Output of a DFT surrogate (not first-principles results)

* Sn$_3$GeO$_8$ (Immm, no. 71), Sb$_{\mathrm{Ge}}$ defect: ML-r²SCAN with HSE06 band edges (remark: further charges may be stable) ε(0/−) − E$_v$ 3.3 eV
* silicon monoarsenide (SiAs) (C2/m, no. 12), Ga$_{\mathrm{As}}$ defect: ML-HSE06 hybrid DFT (remark: further charges may be stable) ε(0/−) − E$_v$ 0.6 eV
* CdIn$_2$GeP$_4$ (I$\bar{4}$2m, no. 121), V$_{\mathrm{Cd}}$ defect: ML-r²SCAN+rVV10 with HSE06 band edges (remark: further charges may be stable) ε(0/−) − E$_v$ 0.4 eV
* BS2 (P21/c), I on S's site: ML-r²SCAN+rVV10 with HSE06 band edges (remark: further charges may be stable) ε(0/−) − E$_v$ 1.8 eV
* BSb$_3$ (Im$\bar{3}$, no. 204), Si$_{\mathrm{Sb}}$ defect: ML-HSE06 hybrid DFT (remark: further charges may be stable) ε(0/−) − E$_v$ 0.0 eV
* LaAs2 (P21/c), O on As's site: ML-DD-RSH-CAM (remark: further charges may be stable) ε(0/−) − E$_v$ 0.0 eV
* Ba$_4$Hf$_9$Zn$_2$O$_{24}$ (P$\bar{1}$, no. 2), Sm$_{\mathrm{Hf}}$ defect: ML-r²SCAN with HSE06 band edges (remark: further charges may be stable; 4f levels left out) ε(0/−) − E$_v$ 1.0 eV
* Y$_2$Hf$_2$O$_5$Se$_2$ (I4/mmm, no. 139), N$_{\mathrm{Se}}$ defect: ML-HSE06 hybrid DFT (remark: further charges may be stable) ε(0/−) − E$_v$ 0.6 eV
* CdAlAsTe (R3m, no. 160), V$_{\mathrm{As}}$ defect: ML-r²SCAN+rVV10 with HSE06 band edges (remark: further charges may be stable) ε(0/−) − E$_v$ 0.8 eV
* CuCd$_2$AlSe$_4$ (Cm, no. 8), V$_{\mathrm{Se}}$ defect: ML-HSE06 hybrid DFT (remark: further charges may be stable) ε(0/−) − E$_v$ 1.3 eV
* Ca$_3$SnTe$_4$ (Cmmm, no. 65), Ga$_{\mathrm{Sn}}$ defect: ML-HSE06 hybrid DFT (remark: further charges may be stable) ε(0/−) − E$_v$ 0.6 eV
* K$_2$NaScF$_6$ (Fm$\bar{3}$m, no. 225), V$_{\mathrm{F}}$ defect: ML-r²SCAN with HSE06 band edges (remark: further charges may be stable) ε(0/−) − E$_v$ 8.6 eV
* Si5O4N4 (Pca21), N vacancy: ML-HSE06 hybrid DFT (remark: further charges may be stable) ε(0/−) − E$_v$ 3.7 eV
* Al$_3$O$_3$N (R$\bar{3}$m, no. 166), Mg$_{\mathrm{Al}}$ defect: ML-HSE06 hybrid DFT (remark: further charges may be stable) ε(0/−) − E$_v$ 0.7 eV
* trisodium antimonate (Na$_3$SbO$_4$) (P2/c, no. 13), Na$_{\mathrm{Sb}}$ defect: ML-r²SCAN with HSE06 band edges (remark: further charges may be stable) ε(0/−) − E$_v$ 1.5 eV
* CeCu2P2 (P-3m1), Y on Ce's site: ML-DD-RSH-CAM (remark: further charges may be stable) ε(0/−) − E$_v$ 0.0 eV
* diarsenic tritelluride (As$_2$Te$_3$) (C2/m, no. 12), C$_{\mathrm{As}}$ defect: ML-HSE06 hybrid DFT (remark: further charges may be stable) ε(0/−) − E$_v$ 0.1 eV
* Sr$_3$AlSb$_3$ (Cmce, no. 64), Mg$_{\mathrm{Al}}$ defect: ML-r²SCAN+rVV10 with HSE06 band edges (remark: further charges may be stable) ε(0/−) − E$_v$ 0.0 eV
* Sr$_4$SbAsO (I4mm, no. 107), Si$_{\mathrm{As}}$ defect: ML-DD-RSH-CAM (remark: further charges may be stable) ε(0/−) − E$_v$ 0.9 eV
* lanthanum orthotellurate (La$_2$TeO$_6$) (P2$_1$2$_1$2$_1$, no. 19), La$_{\mathrm{Te}}$ defect: ML-r²SCAN with HSE06 band edges (remark: further charges may be stable) ε(0/−) − E$_v$ 1.4 eV
* hafnium nickel stannide (HfNiSn) (F$\bar{4}$3m, no. 216), Cr$_{\mathrm{Sn}}$ defect: ML-HSE06 hybrid DFT (remark: further charges may be stable) ε(0/−) − E$_v$ 0.2 eV
* elemental nitrogen (N) (Fd$\bar{3}$m, no. 227), Te$_{\mathrm{N}}$ defect: ML-r²SCAN with HSE06 band edges (remark: further charges may be stable) ε(0/−) − E$_v$ 4.8 eV
* wurtzite-derived Mg$_2$PN$_3$, Ni$_{\mathrm{Mg}}$ defect: ML-HSE06 hybrid DFT (remark: further charges may be stable) ε(0/−) − E$_v$ 3.0 eV
* Al4TiO8 (C2/m), Pd on Ti's site: ML-r²SCAN with HSE06 band edges (remark: further charges may be stable) ε(0/−) − E$_v$ 3.0 eV
* ZnAlSbTe (R3m, no. 160), Li$_{\mathrm{Zn}}$ defect: ML-r²SCAN+rVV10 with HSE06 band edges (remark: further charges may be stable) ε(0/−) − E$_v$ 0.0 eV
* Cu2CdGeTe2S2 (C2), Li on Cd's site: ML-HSE06 hybrid DFT (remark: further charges may be stable) ε(0/−) − E$_v$ 0.0 eV
* AgCuZnSiS$_4$ (I$\bar{4}$, no. 82), P$_{\mathrm{Si}}$ defect: ML-HSE06 hybrid DFT (remark: further charges may be stable) ε(0/−) − E$_v$ 2.0 eV
* ZnGeP2 (I-42d), Li on Zn's site: ML-DD-RSH-CAM (remark: further charges may be stable) ε(0/−) − E$_v$ 0.0 eV
* zirconium chloride (ZrCl$_4$) (I4$_1$/amd, no. 141), Sc$_{\mathrm{Zr}}$ defect: ML-HSE06 hybrid DFT (remark: further charges may be stable) ε(0/−) − E$_v$ 1.0 eV
* Cs2BaBe2F8 (R-3m), Au on Cs's site: ML-HSE06 hybrid DFT (remark: further charges may be stable) ε(0/−) − E$_v$ 6.5 eV
* diantimony trisulfide (Sb$_2$S$_3$) (Pnma, no. 62), Sn$_{\mathrm{Sb}}$ defect: ML-HSE06 hybrid DFT (remark: further charges may be stable) ε(0/−) − E$_v$ 0.5 eV
* MgSi$_7$P$_2$ (I$\bar{4}$m2, no. 119), Al$_{\mathrm{Si}}$ defect: ML-r²SCAN+rVV10 with HSE06 band edges (remark: further charges may be stable) ε(0/−) − E$_v$ 0.1 eV